Rough figures, taken from calculations and perturbed at random

At the approximate HSE06 level, the first-neighbour pair formed by Mg on the Si sublattice and a single Al atom replacing Si in 4H-SiC shows a thermodynamic charge transition level (-2/-3) from the valence band of 2.13 eV. According to approximate HSE06, a complex of N substituting for O and substitutional Sr on the Hf sublattice in monoclinic HfO2 (remark: N_O–Sr_Hf(0) has rearranged away from the named sites; the host may rearrange around N_O–Sr_Hf(0)) has a position of the 0/-1 level above the VBM of 2.35 eV. According to approximate HSE06, one La atom in place of a host Hf atom immediately neighbouring one La atom in place of a host Hf atom in hafnon (HfSiO4) has a +1/0 ionization level above the VBM of 0.11 eV. At the approximate HSE06 level, a hafnium vacancy in Hf0.5Zr0.5O2 in hafnia's polar orthorhombic form, with Hf and Zr in alternate (001) planes (remark: v_Hf can rearrange into a lower defect) shows a -2/-4 thermodynamic level (from VBM) of 2.81 eV.